Surrogate-model predictions

ML-r2SCAN+rVV10 gives trigonal ZrS2(0001) with a 6H SiC(0001)B overlayer a work per unit area to separate the interface into two free surfaces of 0.72 J/m2.

ML-r2SCAN+rVV10 gives monoclinic Y2SiO5(11-1) with an orthorhombic ZrPtGe(001) overlayer (remark: this method failed a lab check: work of separation) a work per unit area to separate the interface into two free surfaces of 1.21 J/m2.

ML-r2SCAN+rVV10 gives cubic ZnSe(110) with a cubic LiBr(110) overlayer a work per unit area to separate the interface into two free surfaces of 0.66 J/m2.

ML-r2SCAN+rVV10 gives hexagonal MoS2(0001) with a hexagonal V2GaC(0001) overlayer (remark: this method failed a lab check: work of separation) a work per unit area to separate the interface into two free surfaces of 2.12 J/m2.

ML-r2SCAN+rVV10 predicts that cubic LiGa(111) with a cubic Cs(110) overlayer has a work per unit area to separate the interface into two free surfaces of 0.37 J/m2.

ML-r2SCAN+rVV10 gives hexagonal Ti5Si3(10-10) with a TiSi2(021) [Cmcm] overlayer a work per unit area to separate the interface into two free surfaces of 3.67 J/m2.

ML-r2SCAN+rVV10 predicts that Cmce Ga(100) on Pm-3m AuZn(100) has a work per unit area to separate the interface into two free surfaces of 1.86 J/m2.

ML-r2SCAN+rVV10 predicts that cubic CaTe(100) with a 6H SiC(0001)B overlayer has a work per unit area to separate the interface into two free surfaces of 1.16 J/m2.

ML-r2SCAN+rVV10 gives Na(110) on top of WSi2(001) (remark: this method has passed no lab check, and failed one on pairs that react) a reversible work per unit area to separate the interface into two free surfaces of 1.54 J/m2.

ML-r2SCAN+rVV10 predicts that cubic Co(100) with a hexagonal NiAs(10-10) overlayer has a work per unit area to separate the interface into two free surfaces of 2.8 J/m2.

ML-r2SCAN+rVV10 predicts that cubic Na2Te(111) with a cubic SrS(100) overlayer has a work per unit area to separate the interface into two free surfaces of 0.51 J/m2.

ML-r2SCAN+rVV10 gives orthorhombic YScO3(110) with a tetragonal MoO2(101) overlayer (remark: this method failed a lab check: work of separation) a work per unit area to separate the interface into two free surfaces of 2.38 J/m2.